Li₄MoO₅ (I4, tetragonal) by ML-r2SCAN => direction-averaged phonon thermal conductivity of the isotopically pure crystal at 300 K from the Boltzmann transport equation with r2SCAN 4 W/m·K
Rb₃AcBi₂S₆ (P2₁/m, monoclinic) by ML-r²SCAN+rVV10 => direction-averaged phonon thermal conductivity of the isotopically pure crystal at 300 K from the Boltzmann transport equation with r2SCAN 1.1 W/m·K
Rh₂CaTiO₆ (P2₁/c, monoclinic) by ML-r2SCAN => direction-averaged phonon thermal conductivity of the isotopically pure crystal at 300 K from the Boltzmann transport equation with r2SCAN 9 W/m·K
Mg₄MnTe₅ (I4̄, tetragonal) by ML-r2SCAN => direction-averaged phonon thermal conductivity of the isotopically pure crystal at 300 K from the Boltzmann transport equation with r2SCAN 12 W/m·K
Rb3Lu(PO4)2 (P21/m), at 300 K by ML-r2SCAN => lattice thermal conductivity without isotope scattering 1.1 W/m·K
Hf₂CoIrSb₂ (Pm, monoclinic), temperature: 300 by ML-r2SCAN => direction-averaged phonon thermal conductivity of the isotopically pure crystal at 300 K from the Boltzmann transport equation with r2SCAN 14 W/m·K
Na2Mg(HfO3)2 (R-3), at 300 K by ML-r2SCAN => lattice thermal conductivity without isotope scattering 6 W/m·K
Al₂Tl₈Sn₅Te₁₁Se₂ (P2₁2₁2, orthorhombic), temperature: 300 by ML-r²SCAN+rVV10 => direction-averaged phonon thermal conductivity of the isotopically pure crystal at 300 K from the Boltzmann transport equation with r2SCAN 0.28 W/m·K